Surrogate-model predictions

Within ML-estimated r²SCAN+rVV10, Pm-3m TmIn3(111) on P63/mmc NiSb(10-10) is found to have a work of separation of 1.44 J/m^2. Within ML-estimated r²SCAN+rVV10, CuAlS₂(101) (I-42d) covered by VB(010) (Cmcm) (remark: this method failed a lab check: work of separation) is found to have a work of separation of 2.29 J/m^2. Within ML-estimated r²SCAN+rVV10, Bi(0001) (R-3m) covered by ScB₁₂(111) (Fm-3m) is found to have a work of separation of 1.15 J/m^2. Ba₂HfS₄(110) (I4/mmm) covered by RbI(110) (Fm-3m) was studied in ML-estimated r²SCAN+rVV10, where its work of separation equals 0.34 J/m^2. Na₃AgO₂(001) (Ibam) covered by ZrO₂(100) (P4₂/nmc) was studied in ML-estimated r²SCAN+rVV10, where its work of separation equals 1.13 J/m^2. Within ML-estimated r²SCAN+rVV10, Ti₃AlC(100) (Pm-3m) covered by ZrS(001) (P4/nmm) is found to have a work of separation of 2.34 J/m^2. Ce(001) on AlN(10−10) (wurtzite structure) was studied in ML-estimated r²SCAN+rVV10 (remark: this method failed its lab check), where its work of separation equals 2.24 J/m^2. Within ML-estimated r²SCAN+rVV10, OsSi(100) (P2₁3) covered by TiAl₃(101) (I4/mmm) (remark: this method failed a lab check: work of separation) is found to have a work of separation of 4.31 J/m^2. MoO₂(010) (P2₁/c) covered by PtCoO₂(01-12) (R-3m) was studied in ML-estimated r²SCAN+rVV10, where its work of separation equals 0.99 J/m^2. FePt(101) (P4/mmm) covered by PdHg(111) (P4/mmm) was studied in ML-estimated r²SCAN+rVV10, where its work of separation equals 2.61 J/m^2. BaBiO₃(111) (C2/m) covered by InP(110) (F-43m) was studied in ML-estimated r²SCAN+rVV10, where its work of separation equals 1.72 J/m^2. P63/mmc Ta2GaC(0001) on R-3m Ba3Nb2O8(0001) was studied in ML-estimated r²SCAN+rVV10 (remark: this method failed a lab check: work of separation), where its work of separation equals 0.55 J/m^2. P4/nmm BiOF(001) on F-43m BN(110) was studied in ML-estimated r²SCAN+rVV10, where its work of separation equals 1.16 J/m^2. Ti₂O(0001) (P-3m1) covered by YNi₂(110) (Fd-3m) was studied in ML-estimated r²SCAN+rVV10, where its work of separation equals 4.39 J/m^2. Within ML-estimated r²SCAN+rVV10, Ag₃Sn(001) (Pmmn) covered by NbB(010) (Cmcm) is found to have a work of separation of 3.22 J/m^2. Within ML-estimated r²SCAN+rVV10, CaSnF₆(01-12) (R-3) covered by ZnSe(110) (F-43m) is found to have a work of separation of 0.48 J/m^2. Within ML-estimated r²SCAN+rVV10, ZrO₂(101) (P4₂/nmc) covered by BaCO₃(001) (Pnma) is found to have a work of separation of 0.52 J/m^2. YSe(100) (Fm-3m) covered by Ti₃Al(10-10) (P6₃/mmc) was studied in ML-estimated r²SCAN+rVV10, where its work of separation equals 1.93 J/m^2. CoAl(110) bonded to WO₂(111) was studied in ML-estimated r²SCAN+rVV10 (remark: this method has passed no lab check, and failed one on pairs that react), where its work of separation equals 2.12 J/m^2. Within ML-estimated r²SCAN+rVV10, Ag₂BaGeS₄(001) (I-42m) covered by SrSi₆N₈(100) (Imm2) is found to have a work of separation of 1.34 J/m^2. Within ML-estimated r²SCAN+rVV10, Li(110) (Im-3m) covered by Mo₂B(101) (I4/mcm) is found to have a work of separation of 2.35 J/m^2. Ca₄Sb₂O(001) (I4/mmm) covered by HfSi(001) (Pnma) was studied in ML-estimated r²SCAN+rVV10 (remark: this method failed a lab check: work of separation), where its work of separation equals 0.99 J/m^2. LiTl(111) (Pm-3m) covered by Tm(0001) (P6₃/mmc) was studied in ML-estimated r²SCAN+rVV10, where its work of separation equals 1.96 J/m^2. Within ML-estimated r²SCAN+rVV10, P-3m1 HfTe2(0001) on P21/m HfS3(001) (remark: this method failed a lab check: work of separation) is found to have a work of separation of 0.28 J/m^2. Within ML-estimated r²SCAN+rVV10, P4/mmm CoPt(100) on I-42m V3S(110) is found to have a work of separation of 3.9 J/m^2. Hf₃Ge(110) (P4₂/n) covered by Mo(110) (Im-3m) was studied in ML-estimated r²SCAN+rVV10, where its work of separation equals 4.77 J/m^2. Within ML-estimated r²SCAN+rVV10, ThRh₃(100) (Pm-3m) covered by TiSi₂(001) (Fddd) is found to have a work of separation of 5.31 J/m^2. Ir(110) (Fm-3m) covered by FePd(101) (P4/mmm) was studied in ML-estimated r²SCAN+rVV10, where its work of separation equals 4.47 J/m^2. GaP(100) (F-43m) covered by BaSb₂O₆(10-12) (P-31m) was studied in ML-estimated r²SCAN+rVV10, where its work of separation equals 1.97 J/m^2. Tm₂O₂S(0001) (P-3m1) covered by Nb(110) (Im-3m) was studied in ML-estimated r²SCAN+rVV10 (remark: this method failed a lab check: work of separation), where its work of separation equals 2.34 J/m^2. BaCl₂(001) (Pnma) covered by LaBr₃(10-10) (P6₃/m) was studied in ML-estimated r²SCAN+rVV10, where its work of separation equals 0.36 J/m^2. LaYO₃(110) (Pnma) covered by Ru(0001) (P6₃/mmc) was studied in ML-estimated r²SCAN+rVV10 (remark: this method failed a lab check: work of separation), where its work of separation equals 1.35 J/m^2.